Estimates, from a fitted model

Columns: ML-estimated low-frequency dielectric constant; ML-estimated Debye temperature θ_D [kelvin]; ML-estimated modulus of rigidity [gigapascals]; ML-estimated heat conductivity [W/(m K)]
BaBrCl | 8 197 14.7 1.05
K2Mo1.6W0.4O7 | 10 266 16.8 1.44
CoVLiO4 | 11 520 50.0 2.67
Al0.97In0.03N | 9 904 126 41.4
Cr1.57Al0.43O3 | 11 723 118 7.9
AlTaZrO6 | 24 604 112 4.98
Ba6Zn7Cl26 | 7.2 196 10.6 0.85
AlLa2Cl9 | 7.8 221 12.0 0.96